Estimates from a network trained on simulations for real and hypothetical materials

| Compound | Space group | Case | Theory | Remark | Result |
|---|---|---|---|---|---|
| Ni$_{4}$PdCu$_{7}$ | P$\bar{1}$ | - | ML-r²SCAN | - | plasma frequency 4.7 eV |
| Pt5Te8 | P-3m1 | (0001) surface | ML-r²SCAN+rVV10 | - | work function 4.6 eV |
| a-ZrO$_{2}$ covered by Hf$_{3}$Tl | - | - | ML-r²SCAN | a learned potential made the glass | unrelaxed work of adhesion 3.2 J/m^2 |
| interface of ZnCdSe (18.75% Zn) with HgZnSe (25% Hg), coherently strained to (001)-oriented ZnSe$_{0.0625}$Te$_{0.9375}$ | - | - | ML-HSE06+SOC | this method failed a lab check | barrier height for holes going from Zn$_{0.1875}$Cd$_{0.8125}$Se to Hg$_{0.25}$Zn$_{0.75}$Se -0.3 eV |
| Au(111) on LaGaO3(100) (orthorhombic perovskite structure) | - | - | ML-r²SCAN+rVV10 | this method failed a lab check | interfacial cleavage energy 0.8 J/m^2 |
| amorphous In53Mo24Sn16Ta7 oxide | - | - | ML-r²SCAN with HSE06's shift | a learned potential made the glass; this method failed a lab check | estimated Tauc gap 3.4 eV |
| LaRuSn | Pnma | - | ML-r²SCAN | - | plasma frequency 2.7 eV |
| Zr10Si6Te3SeS2 | P-1 | (100) surface | ML-r²SCAN | - | work function 4.2 eV |